A fitted model's guesses for materials that may not exist

ML-r2SCAN+rVV10 run on AcAg7Br10 (space group P212121) (remark: without LO-TO splitting) finished: top zone-centre optical mode = 185 cm-1
ML-DFT-r2SCAN run on SrPb2IF5 (space group P4/nmm) (remark: without LO-TO splitting) finished: top zone-centre optical mode = 379 cm-1
ML-DFT-r2SCAN run on RhSi4P4 (space group P1) (remark: without LO-TO splitting) finished: top zone-centre optical mode = 505 cm-1
ML-DFT-r2SCAN run on AgHfO(PO4) (space group C2/c) (remark: without LO-TO splitting) finished: top zone-centre optical mode = 1089 cm-1
ML-DFT-r2SCAN run on Ti3VCoRu2W2 (space group P4/mmm) (remark: without LO-TO splitting) finished: top zone-centre optical mode = 325 cm-1
ML-r2SCAN+U run on CoI2O6 (space group P42/mnm) (remark: without LO-TO splitting) finished: top zone-centre optical mode = 807 cm-1
ML-DFT-r2SCAN run on Na2In5Cu3Se3S7 (space group Amm2) (remark: without LO-TO splitting) finished: top zone-centre optical mode = 347 cm-1
ML-DFT-r2SCAN run on Eu7Hf9Al8Ni (space group Cmcm) (remark: without LO-TO splitting) finished: top zone-centre optical mode = 304 cm-1
ML-DFT-r2SCAN run on Rb3Ge3Ir9O28 (space group P312) (remark: without LO-TO splitting) finished: top zone-centre optical mode = 757 cm-1
ML-DFT-r2SCAN run on Pd6Ge2S (space group P-62m) (remark: without LO-TO splitting) finished: top zone-centre optical mode = 300 cm-1
ML-DFT-r2SCAN run on K4TaTl3O9 (space group P-1) (remark: without LO-TO splitting) finished: top zone-centre optical mode = 651 cm-1
ML-DFT-r2SCAN run on CaCu2O3 (space group Cmmm) (remark: without LO-TO splitting) finished: top zone-centre optical mode = 625 cm-1
ML-DFT-r2SCAN run on SrZnGa3 (space group I-4m2) (remark: without LO-TO splitting) finished: top zone-centre optical mode = 220 cm-1
ML-DFT-r2SCAN run on Cs2AgSnF6 (space group Ibam) (remark: without LO-TO splitting) finished: top zone-centre optical mode = 459 cm-1
ML-r2SCAN+rVV10 run on Be2MnGaTe5 (space group Cmc21) (remark: without LO-TO splitting) finished: top zone-centre optical mode = 481 cm-1
ML-r2SCAN+rVV10 run on ZrNb2Bi (space group P4/nmm) (remark: without LO-TO splitting) finished: top zone-centre optical mode = 234 cm-1
ML-DFT-HSE06 run on Li8GeCO8 (space group P1) (remark: without LO-TO splitting) finished: top zone-centre optical mode = 1354 cm-1
ML-r2SCAN+U run on MgFeSnO4 (space group Imma) (remark: without LO-TO splitting) finished: top zone-centre optical mode = 647 cm-1
ML-DFT-r2SCAN run on MgAu2F8 (space group P4/mcc) (remark: without LO-TO splitting) finished: top zone-centre optical mode = 646 cm-1
ML-r2SCAN+rVV10 run on YGeTe3 (space group P-31m) (remark: without LO-TO splitting) finished: top zone-centre optical mode = 280 cm-1
ML-r2SCANh run on ZnSnO3 (space group R-3) (remark: without LO-TO splitting) finished: top zone-centre optical mode = 648 cm-1
ML-DFT-r2SCAN run on pyrochlore In2Pt2O7 (remark: without LO-TO splitting) finished: top zone-centre optical mode = 748 cm-1
ML-r2SCAN+rVV10 run on Ba3SbYO3 (space group P63/mmc) (remark: without LO-TO splitting) finished: top zone-centre optical mode = 513 cm-1
ML-r2SCAN+rVV10 run on CsMgInF6 (space group P-1) (remark: without LO-TO splitting) finished: top zone-centre optical mode = 564 cm-1